Output of a DFT surrogate for real and hypothetical materials (not simulated directly):

Cu, Se at infinite dilution | ML-DFT (r2SCAN) | solution energy relative to the elemental solute: 0.71 eV
P [Cmce], In at infinite dilution | ML-r2SCAN+rVV10 | solution energy relative to the elemental solute: 0.92 eV
Cr [Im-3m], W at infinite dilution | ML-DFT (r2SCAN) | solution energy relative to the elemental solute: 0.78 eV
fcc As, Ti at infinite dilution | ML-DFT (r2SCAN) | solution energy relative to the elemental solute: -1.32 eV